Estimated by a model fitted to DFT

ML-r2SCAN gives tungsten migration by the interstitial mechanism in InP in F-43m (zinc-blende, charge +4) an activation energy for migration of 1.95 eV. estimated r2SCAN gives Fe migration by the vacancy mechanism in ZnO in P63mc (wurtzite, on Zn's site, paired with a vacancy of Zn, charge +1) a migration barrier of 1.61 eV. ML-predicted HSE06 predicts that O on the Si site paired with a Si vacancy in the +2 charge state in SiC in F-43m (3C) has a hopping barrier for long-range diffusion of 7.97 eV. estimated r2SCAN predicts that P migration by the vacancy mechanism in MgO in Fm-3m (rock-salt, on O's site, paired with a vacancy of O, charge +3) has an energy barrier for diffusion (excluding formation) of 2.58 eV. ML-predicted r2SCAN gives the interstitial Fe atom in the +3 charge state in Ge (diamond-cubic) an energy barrier for diffusion (excluding formation) of 0.59 eV. ML-predicted r2SCAN gives Pt_i in charge state 0 in CaF2 (fluorite-type) a migration barrier of 1.08 eV. ML-estimated r2SCAN predicts that interstitial Mn diffusion in GeO2 in P3121 (α-quartz, charge +1) has a migration enthalpy of 0.38 eV. surrogate r2SCAN gives the P_N–V_N complex in charge state -1 in AlN (wurtzite) a kinetic barrier to long-range diffusion of 4.91 eV. ML-HSE06 gives Si(i)(+2) in Al2O3 (θ-phase) a migration enthalpy of 0.98 eV. estimated HSE06 gives Ca interstitial carrying total charge +2 in CdTe (zinc-blende) a kinetic barrier to long-range diffusion of 0.93 eV. ML-HSE06 predicts that the +3 state of F(O) diffusing via V(O) in TiO2 (anatase) has a migration energy of 1.35 eV. ML-r2SCAN gives N migration by the vacancy mechanism in ZnS in F-43m (zinc-blende, on S's site, paired with a vacancy of S, charge -1) a rate-limiting migration barrier of 2.69 eV.